* orthorhombic Co1 Ti5 Zn4 (space group Cmmm): ML-r²SCAN density of states at the Fermi level 0.467 per eV per atom